Machine-learning estimates for real and hypothetical materials (not first-principles results).

CeFe₆Al₆ in Immm
functional: ML-r2SCAN meta-GGA
Young's modulus: 198 GPa